Estimated by a model fitted to DFT

estimated HSE06 predicts that a defect pair of iodine at the oxygen position and lanthanum at the gallium position in β-gallium oxide has a binding energy (positive if bound) for E<sub>F</sub> at midgap of 0.11 eV.